Machine-learning estimates for materials that may not exist

When Mn9Zn8Si4Ni3 (Pca21) is calculated with ML-HSE06, the estimated band gap is 0.00 eV. When Sr2Br3F (C2/m) is calculated with ML-HSE06, the estimated band gap is 5.80 eV. We ran ML-HSE06 on K2Li3AuO4 (C2/m) and found that its estimated band gap is 3.69 eV. When BaNa4MgSiS6 (P1) is calculated with ML-HSE06, the estimated band gap is 3.97 eV. When BSbO4 (I4_1md, No. 109) is calculated with ML-HSE06, the estimated band gap is 3.33 eV. When Mn2CrSb (P4/nmm, No. 129) is calculated with ML-HSE06, the estimated band gap is 0.00 eV. We ran ML-HSE06 on LiBiCoF6 (P-31c, No. 163) and found that its estimated band gap is 4.96 eV. We ran ML-DD-r2SCANH with spin-orbit coupling on SrO3 (Aea2, No. 41) and found that its estimated band gap is 6.84 eV. When Tl2Zr(CrO4)2 (P-3, No. 147) is calculated with ML-HSE06, the estimated band gap is 3.29 eV. When MgZn3S4 (I4/mmm, No. 139) is calculated with ML-G0W0 with spin-orbit coupling, the estimated band gap is 1.90 eV. We ran ML-DD-r2SCANH with spin-orbit coupling on BeGa2O3S (Pna21) and found that its estimated band gap is 5.33 eV. When Mg2Co5TeO14 (Cc, No. 9) is calculated with ML-HSE06, the estimated band gap is 2.16 eV.